Machine-learning estimates, not calculations

According to estimated HSE06 hybrid DFT, substitutional aluminum on the carbon site paired with substitutional vanadium on the silicon site in 4H-silicon carbide has an association energy (Al_C^0 + vanadium_Si^+1 ⇌ (Al_C-vanadium_Si)^+1, energy released on pairing) of 1.14 eV. At the estimated HSE06 level, carbon at an oxygen site paired with tungsten substituting for hafnium in baddeleyite-type HfO2 shows a pair binding energy at total charge +4 of 0.51 eV.